# Surrogate-model predictions for possibly hypothetical materials

Hf3Ga2PdAl3 intermetallic in P-62m, hexagonal | ML-r2SCAN | longitudinal sound velocity vL 5.0 km s⁻¹
AsBO3 in P-1, triclinic, absolute temperature 300 K | ML-r2SCAN | median group velocity of heat-carrying phonons 2.5 km s⁻¹